Estimates only: a machine-learned model predicted what each named method would give, and no value below is a calculation or measurement. Some random noise has been added.

The pair binding energy for neutral pair from neutral constituents (positive if bound) for the complex formed by an interstitial aluminum atom and boron substituting for gallium (Al$_{\mathrm{i}}$–B$_{\mathrm{Ga}}$) in beta-Ga$_{2}$O$_{3}$, according to surrogate HSE06, is about 1.7 eV.
The best-site segregation energy (interface minus semiconductor interior) that surrogate r2SCAN assigns to substitutional aluminum on the Si site at the ZrSi/Si (110) interface (remark: an idealized interface) is -0.82 eV.
Method: surrogate r2SCAN; property: energy of segregation (dopant at the optimal interface site minus dopant in the semiconductor); structure: a single bismuth atom replacing Si at the boundary between Si (111) and a film of Nb3Ga (relaxed from COD 1522559) (remark: an idealized interface); value: -1.3 eV.
Method: surrogate HSE06; property: binding energy (positive if they attract) (between neutral defects); structure: interstitial Cu next to interstitial S in alpha-SnO (P4/nmm); value: 0.5 eV.
For an interstitial oxygen atom at the interface between ZrRh3 and Si (001) (remark: an idealized interface), the segregation energy (minimum dopant energy over interface sites minus its energy within the semiconductor) expected from surrogate r2SCAN is about -0.2 eV.
Evaluating the binding energy (positive if they attract) (between neutral defects) for a nearest-neighbor Mn<sub>Mg</sub>–Au<sub>Mg</sub> pair in magnesium monoxide (MgO) (Fm-3m) with surrogate HSE06 gives 4.25 eV.
Here the pairing energy (energy cost of separating the pair) for neutral defects for a vanadium substitutional on Hf next to Na in an interstitial position in HfSiO4 (#141) is given by surrogate HSE06 as 1.8 eV.
System: an interstitial titanium atom at the interface of Si (001) with an overlayer of TiB (remark: an idealized interface); functional: surrogate r2SCAN; dopant segregation energy (best interface site relative to the semiconductor interior, negative if the interface is preferred): -2.33 eV.
Note on interstitial scandium at the Mo/Si (001) interface (remark: an idealized interface): minimum segregation energy (interface minus semiconductor interior, at the most favourable site) with surrogate r2SCAN is -2.12 eV.
For As_Ge-H_i in diamond-cubic germanium (Fd-3m, cubic), surrogate HSE06 gives the binding energy (neutral pair from neutral constituents, positive if bound) as 0.5 eV.
The predicted pair dissociation energy (energy needed to split the neutral pair into isolated neutral defects) for an added aluminum atom on top of the layer and ruthenium occupying one W site in adjacent positions in the 1L WSe2 lattice, using surrogate HSE06, is about 1.75 eV.
Note that the surrogate r2SCAN+rVV10 relaxed interfacial work of separation for Pd (001) on SnO2 (101) with chlorine at 10.4 atoms per nm² where the two meet (remark: this method failed a lab check: a work of adhesion's change between two substrates) is about 0.4 J m⁻².
For a single beryllium atom replacing Si in the interfacial region of Pt2Si/SiGe (001) (remark: an idealized interface), surrogate r2SCAN gives the segregation energy (minimum dopant energy over interface sites minus its energy within the semiconductor) as -0.75 eV.
The predicted interstitial trapping energy for an extra boron atom between lattice sites attached to a cluster of three Te substituted next to a vacancy in diamond cubic silicon (remark: all defects neutral), using surrogate HSE06, is 2.3 eV.
Estimated best-site segregation energy for substitutional nitrogen at an interface site in the TaSn2/SiGe (001) stack (remark: an idealized interface) (surrogate r2SCAN): -2.0 eV.
For a system consisting of the Mn-Ag pair (Mn_i–Ag_i) in hafnon (hafnium silicate), the surrogate HSE06 binding energy (positive if they attract) (between neutral defects) is 0.2 eV.
